According to ML-r2SCAN, a (210)-oriented surface of CaCdInPN₄ (Pna2₁) has an ionization potential (IP) of 4.1 eV.
According to ML-r²SCAN+rVV10, a (100)-oriented surface of sodium bismuth tin sulfide NaBiSnS₄ (P4/nbm) has an ionization potential (IP) of 6.4 eV.
At the ML-r²SCAN+rVV10 level, a (112̄0)-oriented surface of strontium aluminum nitride Sr₃AlN₃ (P6₃/m) shows an ionization potential (IP) of 2.4 eV.
According to ML-r2SCAN, a (001)-oriented surface of Sr₂LaUGaO₈ (P1̄) has an ionization potential (IP) of 4.7 eV.
At the ML-r2SCAN level, a (101̄0)-oriented surface of barium magnesium iodide BaMg₂I₆ (P3̄1m) shows an ionization potential (IP) of 6.7 eV.
According to ML-r²SCAN+rVV10, a (110)-oriented surface of defect chalcopyrite zinc indium selenide has an ionization potential (IP) of 5.9 eV.
At the ML-r²SCAN+rVV10 level, a (103̄)-oriented surface of La₃WO₆Cl₃ (Pm) shows an ionization potential (IP) of 6.7 eV.
At the ML-r²SCAN+rVV10 level, a (100)-oriented surface of magnesium germanium arsenide (MgGeAs₂) (I4̄2d) shows an ionization potential (IP) of 5.1 eV.